Estimated by a model fitted to DFT

At the ML-HSE06 level, substitutional Na on the Hf sublattice paired with a Sr_Hf substitution in monoclinic HfO2 (remark: shallow levels aren't counted) shows a -1/-3 ionization level above the VBM of 1.6 eV.

According to surrogate HSE06, interstitial Ni atoms with charge +2 in SiC (4H) has a diffusion barrier of 2.33 eV.